Estimates from a network trained on simulations (not simulated directly).

| Formula | Symmetry | Method | High-frequency dielectric constant |
|---|---|---|---|
| ZnIn$_2$TeSe$_3$ | P2$_1$, monoclinic | ML-r2SCAN and r2SCAN+rVV10 | 7.31 |
| MnCdW2O8 | P2/c | ML-hybrid DFT (HSE06) | 4.47 |
| Rb$_2$H$_4$TeO$_6$ | C2/c, monoclinic | ML-hybrid DFT (HSE06) | 2.50 |
| Ag3In2V3O12 | Ia-3d | ML-hybrid DFT (HSE06) | 4.19 |